Formula, Symmetry, Case, Theory, Remark, (+1/0) thermodynamic transition level above the valence band edge [eV]
monoclinic Sr5Ca5Ti2Sn2O18, P21/m, Sr antisite on the Sn site (Sr_Sn), ML-DD-RSH-CAM, further charges may be stable, 1.48
orthorhombic SrTiO3 (strontium titanium oxide), C2221, interstitial H atom (H_i), ML-r²SCAN with HSE06 band edges, further charges may be stable, 3.52
ZnO, P63mc, Ga on Zn's site, ML-DFT-HSE06, further charges may be stable, 2.49
tetragonal ScVO4 (scandium vanadate), I41/a, Sc-site Mg (Mg_Sc), ML-DFT-HSE06, further charges may be stable, 0.39
Al8As7Sb, Ima2, Sb on Al's site, ML-r²SCAN with HSE06 band edges, further charges may be stable, 0.98
tetragonal LaAg3Te4P3, P-4n2, vacant P site (Va_P), ML-r²SCAN with HSE06 band edges, further charges may be stable, 0.37
Al4C3, R-3m, Mg on C's site, ML-DFT-HSE06, further charges may be stable, 1.02
matlockite-type neodymium oxychloride, -, Nd-site Zr (Zr_Nd), ML-r²SCAN with HSE06 band edges, further charges may be stable; 4f levels left out, 4.56
tetragonal Ag2CdSiSe4, I-42m, Cd antisite on the Ag site (Cd_Ag), ML-r²SCAN+rVV10 with HSE06 band edges, further charges may be stable, 1.32
trigonal SrSb2O6 (strontium metaantimonate), P-31m, native Sb interstitial (Sb_i), ML-DFT-HSE06, further charges may be stable, 4.65
trigonal Zn2TeSe, P3m1, Zn-site Yb (Yb_Zn), ML-DFT-HSE06, further charges may be stable, 0.34
trigonal Bi2CF2, P-3m1, native C interstitial (C_i), ML-r²SCAN+rVV10 with HSE06 band edges, further charges may be stable, 1.10
Be2Te7Cl6, Pnnm, O on Cl's site, ML-DFT-HSE06, further charges may be stable, 0.29
monoclinic In3PTe3, Cc, P antisite on the In site (P_In), ML-DFT-HSE06, further charges may be stable, 0.42
triclinic Bi4UNb10TcO36, P-1, vacant Bi site (Va_Bi), ML-DD-RSH-CAM, further charges may be stable, 1.23
monoclinic Ac2WN4, C2/m, vacant W site (Va_W), ML-DFT-HSE06, further charges may be stable, 1.98
C17H17IO4Zn, C2, I vacancy, ML-r²SCAN+rVV10 with HSE06 band edges, further charges may be stable, 2.35
Bi12PbO20 sillenite, -, Pb antisite on the Bi site (Pb_Bi), ML-DFT-HSE06, further charges may be stable, 0.77
orthorhombic BaSc2Te4, Pnma, Sc-site Ti (Ti_Sc), ML-DD-RSH-CAM, further charges may be stable, 0.16
rhombohedral ZnSnO3 (zinc metastannate), R3c, O-site Cl (Cl_O), ML-r²SCAN with HSE06 band edges, further charges may be stable, 3.14
tetragonal SrTiN2, P4/nmm, N-site S (S_N), ML-r²SCAN with HSE06 band edges, further charges may be stable, 1.96
orthorhombic Sn7GeO16, Immm, interstitial H atom (H_i), ML-DFT-HSE06, further charges may be stable, 2.85
orthorhombic InAlN2, Pmc21, vacant N site (Va_N), ML-DD-RSH-CAM, further charges may be stable, 2.88
orthorhombic HgZn2S3, Fdd2, Zn-site vanadium, ML-DFT-HSE06, further charges may be stable, 1.77